ML-DFT-r2SCAN gives monoclinic YNbO4 (space group C2/m) a mean electron effective mass of 1.21 m_e.

ML-r2SCAN+rVV10 gives cubic Rb2PoI6 (space group Fm-3m) (remark: without LO-TO splitting) a highest zone-center phonon frequency of 147 cm-1.

ML-r2SCAN+rVV10 gives Re(0001) on top of rutile-type SiO2(110) (remark: this method failed a lab check) a work of separation of 1.27 J/m².

ML-DFT-r2SCAN predicts that triclinic Ga7RhS12(110) surface (space group P-1) has an ionization energy of 5.82 eV.

ML-r2SCAN+rVV10 with HSE06 band edges gives P21/c Pb2O3(100) on P-1 CaGe2O5(10-1) a valence offset (film less substrate) of 0.99 eV.

ML-DFT-r2SCAN predicts that a neutral vacancy on the Ni sublattice (V_Ni) in antiperovskite MgNi3C (in the nickel-rich limit) has a formation energy of 0.64 eV.

ML-DFT-HSE06 gives rhombohedral Al6O8Se (space group R-3) a formation energy of -2.86 eV/atom.

ML-DFT-r2SCAN predicts that hexagonal RbPdPt2 (space group P6_3/mmc) has a shear modulus of 35.6 GPa.